La3Ag2Ga4 (C2/m)
functional: ML-r2SCAN meta-GGA
−ε′/ε″ (633 nm): 0.07

La4As4Pd5Au5 (P4/mmm)
functional: ML-r2SCAN meta-GGA
−ε′/ε″ (633 nm): 0.01